# Neural-network predictions for materials that may not exist

Na6Be2SnGeAs6 (space group P-1) by ML-r2SCAN+rVV10 (remark: without LO-TO splitting) → ω_max(Γ) 497 1/cm
Ba2YSbO6 (space group Fm-3m), Zr incorporated on the Y sublattice by ML-r2SCAN with HSE06 band edges (remark: further charges may be stable) → (0/1-) defect level above the top of the valence band 4.87 eV
BaNa2Pt8 (space group P4/mmm) by ML-r²SCAN → formation energy per atom -0.27 eV atom⁻¹
LaScCo2C2 (space group P21) by ML-r²SCAN → estimated VBM–CBM gap 0.00 eV